1. orthorhombic Sn3GaCa2 (Cmmm): ML-r2SCAN hydrostatic bulk modulus 46 GPa
2. trigonal RuTiCaO6 (P-31c): ML-r2SCAN hydrostatic bulk modulus 103 GPa
3. SnMo2O8 (P-3m1): ML-r2SCAN+rVV10 hydrostatic bulk modulus 21 GPa
4. orthorhombic IrHoSi (Pnma): ML-r2SCAN hydrostatic bulk modulus 156 GPa